# Predictions of a model fitted to DFT

1. rhombohedral As (0001)/tetragonal GeO2 (100) interface: ML-r2SCAN+rVV10 (remark: this method failed a lab check) work of separation 0.32 J/m²
2. AgSbClF3 (P-1): ML-r2SCAN meta-GGA average electron effective mass 1.07 m0
3. P6222 CrSi2(10-10) on F-43m YNiSb(110): ML-r2SCAN+rVV10 with HSE06 band edges VBO (CrSi2 relative to YNiSb) -0.15 eV
4. a-TiO2-Ta2O5-Nb2O5 (21 mol% Ta2O5 and 18.9 mol% Nb2O5, balance TiO2): ML-r2SCAN meta-GGA (remark: a learned potential made the glass) total dielectric constant (electronic + ionic) 24.6